Surrogate-model predictions

* Hf (0001) bonded to Nb-terminated 211 MAX-structured Nb2AlC (0001): surrogate r²SCAN+rVV10 (remark: this method has passed no lab check, and failed one on pairs that react) work of separation 4.66 J/m²